A fitted model's guesses for known or invented materials (not calculations):

[ML-r²SCAN+rVV10] amorphous La15Te85 (remark: a learned potential made the glass): E = 22.6 GPa
[ML-r2SCAN] triclinic ScZr9N9 in P-1, No. 2, neutral missing N atom, N-rich limit: ΔE_f = 3.61 eV